crystal	method	remark	estimated E_g (Tauc) [eV]
a-BS (atomic ratio B:S = 19:81)	ML-r²SCAN with HSE06's shift	a learned potential made the glass; this method failed a lab check	2.62
a-Sr39B4.9Ba4.9O51.2	ML-r²SCAN with HSE06's shift	a learned potential made the glass; this method failed a lab check	3.82
InGa metallic glass (atomic ratio In:Ga = 56:44)	ML-r²SCAN with HSE06's shift	a learned potential made the glass; this method failed a lab check	0.90
a-GeSbPS (atomic ratio Ge:Sb:P:S = 14:19:21:46)	ML-r²SCAN with HSE06's shift	a learned potential made the glass; this method failed a lab check	1.38